About these data: all values are estimated by a machine-learned model of the named method and are neither calculated nor measured. Some random noise has been added.

In the ML-predicted r2SCAN description of one Ru atom in an interstitial position located at the Si(001)/HfGe2 (C49) boundary (remark: an idealized interface), the energy of segregation (dopant at the optimal interface site minus dopant in the semiconductor) is -1.8 eV.
Using ML-predicted r2SCAN, we find that the segregation energy (energy change on moving the dopant from inside the semiconductor to its most stable interface site) for one O atom in an interstitial position sitting between the YGa6 (relaxed from COD 1523759) film and the SiGe(110) surface (remark: an idealized interface) is about -1.6 eV.
Based on ML-predicted r2SCAN, the interfacial segregation energy (energy at the preferred interface site, taking the semiconductor interior as zero) for one Zn atom in an interstitial position placed at the YGe-on-SiGe(001) interface (remark: an idealized interface) is estimated at about -2.0 eV.
Evaluating the segregation energy (minimum dopant energy over interface sites minus its energy within the semiconductor) for Mg on the Si sublattice located at the Si(001)/Rh2Ge boundary (remark: an idealized interface) with ML-predicted r2SCAN gives -2.8 eV.
